# Approximate values from a learned model for known or invented materials (not calculations)

ML-r2SCAN run on Na₃B₇O₁₂ (space group #2) finished: ε(0) = 5.5
ML-r2SCAN+rVV10 with HSE06 band edges run on PaHW₃Se₅S₁₂ (space group #38), P_S defect, in the growth limit that most favours this defect (remark: further charges may be stable) finished: defect formation energy at mid-gap = 2.2 eV